Machine-learning estimates, not calculations

Q: What does ML-hybrid DFT (HSE06) give for a defect pair of an Y substitutional on La and an As substitutional on O (YLa–AsO) in hexagonal La2O3 in P-3m1?
A: The pair binding energy for (As_{O}–Y_{La}) (q = 0) from As_{O} (q = 0) + Y_{La} (q = 0) (energy released on pairing) is 0.35 eV.

Task: estimate the ML-estimated hybrid DFT (HSE06) result for Al on Hf's site next to interstitial N in HfZrO4 in Pc (an ordered alloy).
Answer: pair binding energy for neutral defects (energy released on pairing) 2.52 eV

Q: What does estimated hybrid DFT (HSE06) give for a defect pair of a vacant Zn site and a Ba substitutional on Zn (VZn–BaZn) in cubic ZnSe?
A: The pair binding energy for Fermi energy at the conduction band edge (energy released on pairing) is 0.49 eV.

Task: estimate the ML-hybrid DFT (HSE06) result for a defect pair of a N substitutional on O and a N substitutional on O (NO–NO) in monoclinic HfO2 in P2_1/c.
Answer: pair binding energy for (N_{O}–N_{O}) (q = +3) from N_{O} (q = +1) + N_{O} (q = +2) (energy released on pairing) 3.45 eV

Q: What does ML-predicted hybrid DFT (HSE06) give for a defect pair of a P substitutional on O and a Lu substitutional on Ge (PO–LuGe) in alpha-quartz GeO2 in P3_121?
A: The pair binding energy for (Lu_{Ge}–P_{O}) (q = -2) from Lu_{Ge} (q = -1) + P_{O} (q = -1) (energy released on pairing) is -0.58 eV.

Task: estimate the surrogate hybrid DFT (HSE06) result for a defect pair of an interstitial Be atom and a Ti substitutional on Mg (Be_{i}–Ti_{Mg}) in rocksalt MgO.
Answer: pair binding energy for Fermi energy at mid-gap (energy released on pairing) -0.8 eV

Q: What does surrogate hybrid DFT (HSE06) give for Si on Ga's site next to Te on As's site in zinc-blende GaAs in F-43m?
A: The pair binding energy for Fermi energy at the conduction band edge (energy released on pairing) is -0.25 eV.

Q: What does ML-hybrid DFT (HSE06) give for a defect pair of a vacant Zn site and a Ca substitutional on Zn (VZn–CaZn) in cubic ZnS?
A: The pair binding energy for Fermi energy at the valence band edge (energy released on pairing) is 0.49 eV.

Q: What does ML-hybrid DFT (HSE06) give for Cl on O's site next to N on O's site in Cu2O in Pn-3m?
A: The pair binding energy for (Cl_{O}–N_{O}) (q = +1) from Cl_{O} (q = +1) + N_{O} (q = 0) (energy released on pairing) is 0.13 eV.

Task: estimate the ML-hybrid DFT (HSE06) result for a defect pair of an interstitial Cu atom and a monovacancy (Cu_{i}–Va_{C}) in cubic diamond (C).
Answer: pair binding energy for neutral defects (energy released on pairing) 7.04 eV

Q: What does surrogate hybrid DFT (HSE06) give for a defect pair of an O interstitial and a C substitutional on O (O_{i}–C_{O}) in alpha-quartz SiO2?
A: The pair binding energy for (C_{O}–O_{i}) (q = 0) from C_{O} (q = 0) + O_{i} (q = 0) (energy released on pairing) is 4.55 eV.

Task: estimate the estimated hybrid DFT (HSE06) result for a defect pair of an interstitial Cl atom and an Al substitutional on Ca (Cl_{i}–Al_{Ca}) in alpha-CaF2.
Answer: pair binding energy for Fermi energy at mid-gap (energy released on pairing) 1.49 eV